Approximate values from a learned model for possibly hypothetical materials.

ML-r²SCAN+rVV10 predicts that the BeO (11$\bar{2}$0)–Au (111) interface (remark: this method failed a lab check) has a work of separation (WoS) of 0.52 J m⁻².

ML-r²SCAN gives Ge1 Os6 Si1 Te4 (space group P6$_3$/mmc, #194) a room-temperature resistivity of 66 μΩ-cm.